amorphous SiO2/HfO2 gate stack with 50% Ta–50% Sn oxide dipole layer by ML-DFT-r2SCAN (remark: a learned potential made the glass; this method failed a lab check; the HfO2 is largely crystalline) => Vth shift -0.164 V
amorphous SiO2/HfO2 gate stack with 75% Na–25% Eu oxide dipole layer by ML-DFT-r2SCAN (remark: a learned potential made the glass; this method failed a lab check; the HfO2 is largely crystalline) => Vth shift -1.346 V
amorphous SiO2/HfO2 gate stack with 50% Al–50% Mg oxide dipole layer by ML-DFT-r2SCAN (remark: a learned potential made the glass; this method failed a lab check; the HfO2 is largely crystalline) => Vth shift -0.129 V
amorphous SiO2/HfO2 with an oxide layer of 75% Sm and 25% Ti by ML-DFT-r2SCAN (remark: a learned potential made the glass; this method failed a lab check; the HfO2 is largely crystalline) => Vth shift -0.363 V
amorphous SiO2/HfO2 gate stack with 50% Ra–50% Y oxide dipole layer by ML-DFT-r2SCAN (remark: a learned potential made the glass; this method failed a lab check; the HfO2 is largely crystalline) => Vth shift -0.802 V
amorphous SiO2/HfO2 with an oxide layer of 75% V and 25% Y by ML-DFT-r2SCAN (remark: a learned potential made the glass; this method failed a lab check; the HfO2 is largely crystalline) => Vth shift -0.224 V
amorphous SiO2/HfO2 with an oxide layer of 50% Li and 50% U by ML-DFT-r2SCAN (remark: a learned potential made the glass; this method failed a lab check; the HfO2 is largely crystalline) => Vth shift -0.594 V
amorphous SiO2/HfO2 gate stack with 75% Sn–25% Zr oxide dipole layer by ML-DFT-r2SCAN (remark: a learned potential made the glass; this method failed a lab check; the HfO2 is largely crystalline) => Vth shift -0.057 V
amorphous SiO2/HfO2 gate stack with 50% Cs–50% La oxide dipole layer by ML-DFT-r2SCAN (remark: a learned potential made the glass; this method failed a lab check; the HfO2 is largely crystalline) => Vth shift -1.346 V
amorphous SiO2/HfO2 gate stack with 75% Po–25% Zr oxide dipole layer by ML-DFT-r2SCAN (remark: a learned potential made the glass; this method failed a lab check; the HfO2 is largely crystalline) => Vth shift -0.782 V
amorphous SiO2/HfO2 gate stack with 50% In–50% Rb oxide dipole layer by ML-DFT-r2SCAN (remark: a learned potential made the glass; this method failed a lab check; the HfO2 is largely crystalline) => Vth shift -1.204 V
amorphous SiO2/HfO2 with an oxide layer of Nd, at 3.6×10¹⁴ cations/cm² by ML-DFT-r2SCAN (remark: a learned potential made the glass; this method failed a lab check; the HfO2 is largely crystalline) => Vth shift -0.574 V
amorphous SiO2/HfO2 with an oxide layer of 50% Ac and 50% Sm by ML-DFT-r2SCAN (remark: a learned potential made the glass; this method failed a lab check; the HfO2 is largely crystalline) => Vth shift -0.558 V
amorphous SiO2/HfO2 gate stack with 50% Gd–50% Ho oxide dipole layer by ML-DFT-r2SCAN (remark: a learned potential made the glass; this method failed a lab check; the HfO2 is largely crystalline) => Vth shift -0.389 V
amorphous SiO2/HfO2 with an oxide layer of 50% Mg and 50% Tc by ML-DFT-r2SCAN (remark: a learned potential made the glass; this method failed a lab check; the HfO2 is largely crystalline) => Vth shift -0.295 V
amorphous SiO2/HfO2 with an oxide layer of 75% Ce and 25% Mo by ML-DFT-r2SCAN (remark: a learned potential made the glass; this method failed a lab check; the HfO2 is largely crystalline) => Vth shift -0.474 V
amorphous SiO2/HfO2 with an oxide layer of 75% Pm and 25% Eu by ML-DFT-r2SCAN (remark: a learned potential made the glass; this method failed a lab check; the HfO2 is largely crystalline) => Vth shift -0.519 V
amorphous SiO2/HfO2 with an oxide layer of 75% La and 25% Be by ML-DFT-r2SCAN (remark: a learned potential made the glass; this method failed a lab check; the HfO2 is largely crystalline) => Vth shift -0.515 V
a-SiO2/a-HfO2 heterostructure with a ternary oxide interlayer of 50 cation% Ba and 50 cation% Ta at a cation sheet density of 10.9×10¹⁴ cm⁻² by ML-DFT-r2SCAN (remark: a learned potential made the glass; this method failed a lab check; the HfO2 is largely crystalline) => Vth shift -0.784 V
amorphous SiO2/HfO2 gate stack with 75% Gd–25% Tc oxide dipole layer by ML-DFT-r2SCAN (remark: a learned potential made the glass; this method failed a lab check; the HfO2 is largely crystalline) => Vth shift -0.374 V
amorphous SiO2/HfO2 stack with a layer of phosphorus oxide at a cation areal density of 3.6×10¹⁴ cm⁻² by ML-DFT-r2SCAN (remark: a learned potential made the glass; this method failed a lab check; the HfO2 is largely crystalline) => Vth shift -0.478 V
amorphous SiO2/HfO2 with an oxide layer of 75% Pb and 25% Na by ML-DFT-r2SCAN (remark: a learned potential made the glass; this method failed a lab check; the HfO2 is largely crystalline) => Vth shift -1.137 V
amorphous SiO2/HfO2 gate stack with 75% Tl–25% Ti oxide dipole layer by ML-DFT-r2SCAN (remark: a learned potential made the glass; this method failed a lab check; the HfO2 is largely crystalline) => Vth shift -0.995 V
amorphous SiO2/HfO2 gate stack with 75% Zr–25% Ga oxide dipole layer by ML-DFT-r2SCAN (remark: a learned potential made the glass; this method failed a lab check; the HfO2 is largely crystalline) => Vth shift -0.048 V
amorphous SiO2/HfO2 gate stack with 50% Na–50% Mg oxide dipole layer by ML-DFT-r2SCAN (remark: a learned potential made the glass; this method failed a lab check; the HfO2 is largely crystalline) => Vth shift -1.061 V
amorphous SiO2/HfO2 gate stack with 75% Tl–25% Ga oxide dipole layer by ML-DFT-r2SCAN (remark: a learned potential made the glass; this method failed a lab check; the HfO2 is largely crystalline) => Vth shift -1.036 V
amorphous SiO2/HfO2 gate stack with 75% Ba–25% Ga oxide dipole layer by ML-DFT-r2SCAN (remark: a learned potential made the glass; this method failed a lab check; the HfO2 is largely crystalline) => Vth shift -1.064 V
amorphous SiO2/HfO2 gate stack with 50% Sc–50% W oxide dipole layer by ML-DFT-r2SCAN (remark: a learned potential made the glass; this method failed a lab check; the HfO2 is largely crystalline) => Vth shift -0.140 V
amorphous SiO2/HfO2 gate stack with 75% W–25% Gd oxide dipole layer by ML-DFT-r2SCAN (remark: a learned potential made the glass; this method failed a lab check; the HfO2 is largely crystalline) => Vth shift -0.224 V
amorphous SiO2/HfO2 gate stack with 75% Tb–25% Nb oxide dipole layer by ML-DFT-r2SCAN (remark: a learned potential made the glass; this method failed a lab check; the HfO2 is largely crystalline) => Vth shift -0.285 V
amorphous SiO2/HfO2 gate stack with 75% Pb–25% Mg oxide dipole layer by ML-DFT-r2SCAN (remark: a learned potential made the glass; this method failed a lab check; the HfO2 is largely crystalline) => Vth shift -0.817 V
amorphous SiO2/HfO2 stack with a layer of gallium oxide at a cation areal density of 3.6×10¹⁴ cm⁻² by ML-DFT-r2SCAN (remark: a learned potential made the glass; this method failed a lab check; the HfO2 is largely crystalline) => Vth shift 0.134 V